Estimates, from a fitted model

entry: Sr₂CuSi₂O₇ | ML-estimated relative permittivity | 5.8